Neural-network predictions for known or invented materials.

Task: estimate the ML-r²SCAN result for trigonal Y₆BaSi₃B₆O₂₄Br₂ (P3m1).
Answer: birefringence 0.021

Task: estimate the ML-r²SCAN result for hexagonal MoNa₃N₃ (P-62m).
Answer: F_vib(600 K) -69 meV per atom